Machine-learning estimates, not calculations

[ML-predicted HSE06] HfZrO4 (Pc), Lu on Zr's site next to Sc on Hf's site, an ordered alloy: binding energy (positive if they attract) (Lu_Zr(0) + Sc_Hf(+1) → Lu_Zr–Sc_Hf(+1)) = 0.89 eV
[surrogate HSE06] monoclinic HfO2 (P21/c), interstitial N next to interstitial N: binding energy (positive if they attract) (N_i(-3) + N_i(-1) → N_i–N_i(-4)) = -0.04 eV
[surrogate r²SCAN] MgO (Fm-3m), P migration by the interstitial mechanism, rock-salt, charge +1: migration barrier = 1.11 eV
[ML-predicted HSE06] 4H-SiC (P63mc), (Li_Si–Ti_Si) defect complex: binding energy (positive if they attract) (between neutral defects) = 0.11 eV
[ML-estimated HSE06] zinc-blende InP (F-43m), Hf on In's site next to La on In's site: binding energy (positive if they attract) (Hf_In(+1) + La_In(0) → Hf_In–La_In(+1)) = 0.04 eV
[ML-predicted HSE06] CuAu-type InGaAs2, (C_Ga–Cl_As) defect complex, atomically ordered alloy: binding energy (positive if they attract) (C_Ga(+1) + Cl_As(0) + e⁻ → C_Ga–Cl_As(0)) = 0.88 eV
[surrogate HSE06] beta-Ga2O3 (C2/m), (La_Ga–V_Ga) defect complex (remark: shallow levels aren't counted): transition level above valence band (+1/0) = 1.3 eV
[ML-HSE06] rhombohedral LaAlO3 (R-3c), (Li_Al–H_i) defect complex: binding energy (positive if they attract) (Li_Al(0) + H_i(+1) → Li_Al–H_i(+1)) = 0.85 eV
[ML-HSE06] zinc-blende GaP (F-43m), (Be_Ga–V_P) defect complex (remark: shallow levels aren't counted): transition level above valence band (0/-1) = 1.66 eV
[estimated r²SCAN] YF3 (Pnma), Hf migration by the interstitial mechanism, orthorhombic, charge +4: migration barrier = 2.3 eV
[estimated HSE06] cubic Sc2O3 (Ia-3), (As_O–Mg_Sc) defect complex: binding energy (positive if they attract) (between neutral defects) = 2.73 eV
[surrogate HSE06] α-quartz GeO2 (P3121), arsenic diffusing interstitially, 5+ charge state: migration barrier = 1.15 eV
[ML-predicted HSE06] α-quartz SiO2 (P3221), interstitial Cr next to interstitial Li (remark: shallow levels aren't counted): transition level above valence band (0/-1) = 7.11 eV
[ML-r²SCAN] wurtzite BeO (P63mc), palladium diffusing interstitially, neutral charge state: migration barrier = 0.72 eV
[ML-predicted HSE06] wurtzite AlN (P63mc), Mg on Al's site next to Ni on Al's site: binding energy (positive if they attract) (Mg_Al(-1) + Ni_Al(-1) → Mg_Al–Ni_Al(-2)) = -0.47 eV
[ML-HSE06] 2H-WSe2, (Sn_W–H_i) defect complex: binding energy (positive if they attract) (Fermi level at mid-gap) = 1.12 eV